formula & space group & case & theory & remark & result \\
\hline
monoclinic Cr$_3$Mn$_3$P$_2$ (chromium manganese phosphide) & C2 & (101) surface & ML-r²SCAN & - & surface energy 1.56 J/m2 \\
orthorhombic Ge$_3$AsO$_8$ & Immm & O hopping between interstitial positions, path: the easiest & ML-r2SCAN on a learned potential's paths & - & migration barrier 0.51 eV \\
tetragonal K$_3$NpO$_2$F$_5$(001) surface & I4$_1$/amd & from the bulk band edges & ML-r²SCAN & - & ionization potential 5.05 eV \\
tetragonal aluminium thiophosphate (AlPS$_4$) & P$\bar{4}$2c & La substituting for Al (La$_{Al}$) & ML-HSE06 & further charges may be stable & transition level above valence band (+1/0) 0.39 eV \\
amorphous 42.6HfO$_2$–39.1MgO–15.4Al$_2$O$_3$–3Nb$_2$O$_5$ (mol%) & - & - & ML-r2SCAN with HSE06's shift & a learned potential made the glass; this method failed a lab check & estimated Tauc gap 4.85 eV \\
monoclinic LiNi$_2$P$_3$O$_{10}$ & P2$_1$/m & - & ML-r2SCAN+U & - & formation energy -2.25 eV/atom \\
tetragonal InSbTe$_2$ & P4/mmm & - & ML-r2SCAN+rVV10 & - & shear modulus 20.3 GPa \\
tetragonal Sn$_2$BAl & I$\bar{4}$2d & - & ML-HSE06 & - & estimated band gap 0.06 eV \\
monoclinic Rb$_2$MgCdIn$_2$O$_6$ & P2$_1$/c & carriers: electrons & ML-HSE06 with spin-orbit coupling where it matters, over all directions & - & electron effective mass 0.33 m_e \\
film of Na(110) on rock salt-type KCl(001) & - & - & ML-r2SCAN+rVV10 & this method failed a lab check & work of separation 0.19 J/m² \\
orthorhombic intermetallic K$_2$BaPbBi$_2$(112) surface & Pmc2$_1$ & - & ML-r2SCAN+rVV10 & - & ionization potential 3.07 eV \\
junction between Ga$_{0.9375}$Al$_{0.0625}$As and Ga$_{0.6875}$In$_{0.3125}$As, strained to In$_{0.25}$Al$_{0.75}$Sb (001) & - & - & ML-HSE06 + spin-orbit coupling & this method failed a lab check & electron barrier from the first layer into the second -0.07 eV \\
Cs(Se2O5)(SeO4) & Cc & - & ML-r²SCAN & - & electron effective mass 11.2 m_e \\
Dy2O2Te & P-3m1 & O and Te on each other's sites, charge: 0 & ML-r²SCAN & - & energy to exchange two nearby atoms 3.97 eV \\
orthorhombic intermetallic MnFeAuSn & Pbcm & - & ML-r²SCAN & - & shear modulus 37.2 GPa \\
amorphous Sb39As15Se46 & - & - & ML-r2SCAN+D3 & a learned potential made the glass & estimated gap without tail states 1.30 eV \\